# Values estimated by a neural network for materials that may not exist (not first-principles results)

We ran ML-r²SCAN+U on Ti3Mn5Ca3Zn5O24 (P1, no. 1) and found that its separation of the two highest valence bands in the VBM spin channel is 0.022 eV.

When K2UV2O8 (P-3, no. 147) is calculated with ML-r²SCAN+U, the separation of the two highest valence bands in the VBM spin channel is 0.044 eV.

We ran ML-r²SCAN+U on Ba3CoNb2O9 (P-3m1) and found that its separation of the two highest valence bands in the VBM spin channel is 0.014 eV.

When YCeH2Br4 (P-6m2, no. 187) is calculated with ML-r²SCAN+rVV10, the separation of the two highest valence bands in the VBM spin channel is 0.225 eV.

When Np3YK4O12 (Im-3m, no. 229) is calculated with ML-DFT (r2SCAN), the separation of the two highest valence bands in the VBM spin channel is 0.081 eV.

When IrPdBaO6 (P-31c, no. 163) is calculated with ML-DFT (r2SCAN), the separation of the two highest valence bands in the VBM spin channel is 0.001 eV.

When MoZrBa2O6 (R3, no. 146) is calculated with ML-r²SCAN+U, the separation of the two highest valence bands in the VBM spin channel is 0.003 eV.

We ran ML-DFT (r2SCAN) on TcPuF7 (P21, no. 4) and found that its separation of the two highest valence bands in the VBM spin channel is 0.006 eV.